ML estimates for known or invented materials.

At the ML-r2SCAN level, the NbGa3/AlSb (001) contact shows a specific interface energy γi of 1.15 J m⁻².
According to ML-r2SCAN, the HfAl3/H-terminated diamond (110) contact has a specific interface energy γi of 0.79 J m⁻².
At the ML-r2SCAN level, the Zr2Si/ZnO (0001) contact shows a specific interface energy γi of -4.33 J m⁻².
According to ML-r2SCAN, the YSn3/ZnO (0001) contact has a specific interface energy γi of -2.08 J m⁻².